SrAgAuSn2 [I-4m2] by ML-r2SCAN → reflectivity at the bottom of the spectral dip 39 %